Q: What does ML-r²SCAN+rVV10 with HSE06 band edges give for Ge$_{S}$ in Sr$_6$Mg$_3$GeS$_{11}$ (No. 72) (remark: further charges may be stable)?
A: The transition level above valence band (0/-1) is 1.97 eV.

Task: estimate the ML-HSE06+SOC result for GaAs0.875P0.125/AlAs0.5625P0.4375 on Si0.75Ge0.25(001) (remark: this method failed a lab check).
Answer: electron barrier from the first layer into the second -0.31 eV